Estimates, from a fitted model

Columns: ML-estimated atomic volume [Å³]; ML-estimated Debye temperature Θ_D [K]; ML-estimated highest phonon frequency [cm⁻¹]
Hf2Ni4As3, 14.2 320 275
Gd2CuH4S2O12, 10.8 370 2647
AgRu2(As2O7)2, 12.6 370 932
La6Mg2Se2O17, 13.2 420 795
CuH7Ge5SeIN2, 16.3 220 2070
KTl4H2O15I3, 15.2 200 1501
KH4O2F, 10.8 330 3198
NaSiAsSe, 24 220 475